Neural-network predictions for possibly hypothetical materials (not first-principles results).

With ML-HSE06+SOC, we obtain for Cd0.0625Mg0.9375Te/MgTe on CdTe(110) (remark: this method failed a lab check) a ΔEc (MgTe relative to Cd0.0625Mg0.9375Te) of 0.10 eV.
Calculations on In0.4375Ga0.5625As/Al0.75Ga0.25Sb on GaSb(001) with ML-HSE06+SOC (remark: this method failed a lab check) yield a ΔEc (Al0.75Ga0.25Sb relative to In0.4375Ga0.5625As) of 1.31 eV.
With ML-HSE06+SOC, we obtain for AlAs/Al0.4375Ga0.5625As on GaP(001) (remark: this method failed a lab check) a ΔEc (Al0.4375Ga0.5625As relative to AlAs) of 0.33 eV.
Calculations on InAs0.875Sb0.125/In0.1875Al0.8125Sb on InP(001) with ML-HSE06+SOC (remark: this method failed a lab check) yield a ΔEc (In0.1875Al0.8125Sb relative to InAs0.875Sb0.125) of 1.00 eV.
With ML-HSE06+SOC, we obtain for the AlxGa1−xAs (x = 0.1875)/GaAs1−xSbx (x = 0.125) heterojunction (substrate: InP(110)) (remark: this method failed a lab check) a ΔEc (GaAs0.875Sb0.125 relative to Al0.1875Ga0.8125As) of -0.13 eV.
With ML-HSE06+SOC, we obtain for the InxGa1−xAs (x = 0.625)/ZnxCd1−xSe (x = 0.9375) heterojunction (substrate: InP(001)) (remark: this method failed a lab check) a ΔEc (Zn0.9375Cd0.0625Se relative to In0.625Ga0.375As) of 0.62 eV.
With ML-HSE06+SOC, we obtain for the ZnxCd1−xSe (x = 0.3125)/Cd0.5625Mg0.4375S0.6875Te0.3125 heterojunction (substrate: GaAs(001)) (remark: this method failed a lab check) a ΔEc (Cd0.5625Mg0.4375S0.6875Te0.3125 relative to Zn0.3125Cd0.6875Se) of 0.45 eV.
Calculations on the In0.875Al0.125As0.125P0.875/InAs1−xPx (x = 0.6875) heterojunction (substrate: InP(001)) with ML-HSE06+SOC (remark: this method failed a lab check) yield a ΔEc (InAs0.3125P0.6875 relative to In0.875Al0.125As0.125P0.875) of -0.26 eV.
With ML-HSE06+SOC, we obtain for In0.3125Ga0.6875P0.1875Sb0.8125/In0.3125Ga0.6875As on In0.9375Ga0.0625P(001) (remark: this method failed a lab check) a ΔEc (In0.3125Ga0.6875As relative to In0.3125Ga0.6875P0.1875Sb0.8125) of -0.59 eV.
With ML-HSE06+SOC, we obtain for the Al0.875Ga0.125As0.5625P0.4375/In0.75Al0.25As0.625P0.375 heterojunction (substrate: InP(001)) (remark: this method failed a lab check) a ΔEc (In0.75Al0.25As0.625P0.375 relative to Al0.875Ga0.125As0.5625P0.4375) of -0.11 eV.
With ML-HSE06+SOC, we obtain for the InxAl1−xP (x = 0.9375)/AlAs1−xPx (x = 0.4375) heterojunction (substrate: GaAs(001)) (remark: this method failed a lab check) a ΔEc (AlAs0.5625P0.4375 relative to In0.9375Al0.0625P) of 0.02 eV.
Calculations on the Si1−xGex (x = 0.34375)/Si1−xGex (x = 0.84375) heterojunction (substrate: Si0.90625Ge0.09375(001)) with ML-HSE06+SOC (remark: this method failed a lab check) yield a ΔEc (Si0.15625Ge0.84375 relative to Si0.65625Ge0.34375) of 0.20 eV.
Calculations on the InP/In0.1875Al0.0625Ga0.75Sb heterojunction (substrate: GaSb(110)) with ML-HSE06+SOC (remark: this method failed a lab check) yield a ΔEc (In0.1875Al0.0625Ga0.75Sb relative to InP) of 0.68 eV.
With ML-HSE06+SOC, we obtain for In0.5625Ga0.4375As/In0.25Ga0.75As0.4375Sb0.5625 on InP(001) (remark: this method failed a lab check) a ΔEc (In0.25Ga0.75As0.4375Sb0.5625 relative to In0.5625Ga0.4375As) of 0.41 eV.
Calculations on Zn0.5Mg0.5Se/ZnS0.25Te0.75 on InP(001) with ML-HSE06+SOC (remark: this method failed a lab check) yield a ΔEc (ZnS0.25Te0.75 relative to Zn0.5Mg0.5Se) of 0.19 eV.
Calculations on the Si1−xGex (x = 0.71875)/Si1−xGex (x = 0.46875) heterojunction (substrate: Si0.25Ge0.75(001)) with ML-HSE06+SOC (remark: this method failed a lab check) yield a ΔEc (Si0.53125Ge0.46875 relative to Si0.28125Ge0.71875) of -0.26 eV.